Estimates for ideal, clean interfaces

| Formula | Theory | Remark | Work of separation [J/m^2] |
|---|---|---|---|
| AgMg(110)/Sc-terminated ScB2(11−21) (aluminium diboride type) interface | estimated r²SCAN+rVV10 | this method has passed no lab check, and failed one on pairs that react | 1.56 |
| D0a TaNi3(010)/chalcopyrite CuAlTe2(110) interface | estimated r²SCAN+rVV10 | this method failed a lab check: work of separation | 2.61 |
| Sn(100)/CoSi(001) (FeSi type) interface | estimated r²SCAN+rVV10 | this method has passed no lab check, and failed one on pairs that react | 1.82 |
| Im-3m W(110) on C2/c YNbO4(010) | estimated r²SCAN+rVV10 | this method failed a lab check: work of separation | 1.43 |
| perovskite Ti3AlC(100)/bcc Na(111) interface | estimated r²SCAN+rVV10 | - | 0.95 |
| Ru(0001) on MgAl2O4(001) (spinel structure) | estimated r²SCAN+rVV10 | this method failed a lab check: a work of adhesion's change between two substrates | 1.02 |
| Pm-3m YbIn(110) on R-3m SnSb2Te4(0001) | estimated r²SCAN+rVV10 | this method failed a lab check: work of separation | 1.03 |
| P-6m2 MoP(0001) on R3m BaTiO3(11-20) | estimated r²SCAN+rVV10 | this method failed a lab check: work of separation | 1.86 |
| hexagonal TaSi2(10-10)/α-BiNbO4(110) interface | estimated r²SCAN+rVV10 | this method failed a lab check: work of separation | 2.45 |
| Pb(111)/InTaO4(−111) (wolframite type) interface | estimated r²SCAN+rVV10 | this method failed a lab check: a work of adhesion's change between two substrates | 0.56 |
| CrB-type NiB(111)/C15 ScNi2(110) interface | estimated r²SCAN+rVV10 | - | 4.28 |
| trigonal Ti2O(10-10)/monoclinic Ta6S(001) interface | estimated r²SCAN+rVV10 | - | 4.57 |
| Pm-3m HoMg(100) on Pnma LaGaO3(100) | estimated r²SCAN+rVV10 | this method failed a lab check: work of separation | 2.73 |
| P63/mmc Pr(0001) on P3121 GaPO4(0001) | estimated r²SCAN+rVV10 | this method failed a lab check: work of separation | 2.93 |
| hexagonal WN(0001)/cubic HfO2(111) interface | estimated r²SCAN+rVV10 | this method failed a lab check: work of separation | 2.38 |
| trigonal V6C5(0001)/tetragonal FeNi(001) interface | estimated r²SCAN+rVV10 | - | 5.42 |
| Immm CsO(011) on Immm CsS(011) | estimated r²SCAN+rVV10 | - | 0.23 |
| Fm-3m TiC(100) on I-42d CuBSe2(110) | estimated r²SCAN+rVV10 | this method failed a lab check: work of separation | 0.72 |
| trigonal TiSe2(0001)/rhombohedral Al2O3(01-12) interface | estimated r²SCAN+rVV10 | this method failed a lab check: work of separation | 0.36 |
| P-3m1 CaZn2P2(0001) on Fd-3m Ge(100) | estimated r²SCAN+rVV10 | - | 0.95 |
| Cmcm Hf3AlN(001) on Pnma SrHfO3(001) | estimated r²SCAN+rVV10 | this method failed a lab check: work of separation | 2.14 |
| Pm-3m AuZn(111) on F-43m GaSb(111)A | estimated r²SCAN+rVV10 | this method failed a lab check: work of separation | 1.41 |
| trigonal V6C5(0001)/D03 LaMg3(111) interface | estimated r²SCAN+rVV10 | - | 3.31 |
| Im-3m Li(100) on Pm-3m ScAl3(110) | estimated r²SCAN+rVV10 | - | 1.67 |